Neural-network predictions for materials that may not exist (not first-principles results)

## Os(0001)/YSi(010) interface
ML-r2SCAN+rVV10 results
remark: this method failed a lab check
interface separation energy: 3.1 J/m2

## Al(111)/LiGaO2(010) interface
ML-r2SCAN+rVV10 results
remark: this method failed a lab check
interface separation energy: 1.6 J/m2

## Cr(110)/BaO-terminated BaTiO3(001) interface
ML-r2SCAN+rVV10 results
remark: this method failed a lab check
interface separation energy: 0.8 J/m2

## Pd(111)/GaN(11−20) interface
ML-r2SCAN+rVV10 results
remark: this method failed a lab check
interface separation energy: 2.3 J/m2